Within ML-DFT-r2SCAN, amorphous Al42Y37Hf21 oxide (remark: a learned potential made the glass) is found to have a zero-frequency dielectric constant of 15.